Estimates, from a fitted model

For each compound: ML-estimated bandgap [eV]; ML-estimated formation enthalpy [eV/atom]; ML-estimated incompressibility [GPa]; ML-estimated melting point [K]
intermetallic Al0.5Ga2.5Fe: 0.35 -0.23 100 1100
RbSn2As3: 0.66 -0.30 29 880
NdTaN2O: 1.95 -2.1 200 2300
Cu2CdGeS1.72Se2.28: 1.63 -0.45 69 1100
Mg0.01Ni0.99O (magnesium nickel oxide): 3.81 -1.3 190 2200
KGd(SO4)2: 6.72 -2.4 54 1100
Nd0.9B0.1H3O3: 5.51 -2.1 66 920
Sn0.01Pb0.99O: 2.23 -1.1 23 1100
(PH4)2IrCl6: 4.12 -0.58 11 340
Ba0.94Sr0.06Se (F-43m): 3.45 -2.3 41 2000
Re2MgH8O12: 3.99 -1.4 23 610
CsTa3S2O12: 3.94 -2.4 60 1300
HgAg4Si2S7: 2.22 -0.45 52 1100
Eu3VO7 (europium vanadium oxide): 2.84 -3.3 130 2000
Rb6Na3Lu3AgCl19: 5.64 -2.3 23 910
Mn0.06Cu5Cd1.94Cl14 (manganese copper cadmium chloride): 2.43 -0.9 21 650
CdMnTeO6: 2.42 -1.5 130 1400
Y0.95Tm0.05VO4 (yttrium thulium vanadium oxide): 3.76 -3.2 130 2100
FeBiSe3: 0.32 -0.34 36 1000
CaZnCuN2 (calcium zinc copper nitride): 1.49 -0.43 100 1400
K6CdSeS5: 2.42 -1.2 22 940
CsLuMo2O8 (cesium lutetium molybdenum oxide) (P2/c): 3.73 -2.5 46 1400
In0.7Ga0.3N: 1.39 -0.26 140 1700
LaAgOSe0.05Te0.95: 2.17 -2.1 66 1600
LaRb0.04Ag0.96OTe: 2.24 -2.1 64 1600
ZnIn2Se3S: 2.09 -0.75 38 1300
Ba3Pr2Sb4Se16: 1.30 -1.1 30 1100
Sn2SbS1.23Se0.77I3: 1.56 -0.39 21 680
RbCa2V2Bi2P4: 0.44 -0.74 41 1300
Cs3BO3: 3.80 -2.1 27 930
Ba2MgTlSbO6: 3.33 -2.4 100 1600
Sr2HgH4C4S11: 3.06 -0.47 20 690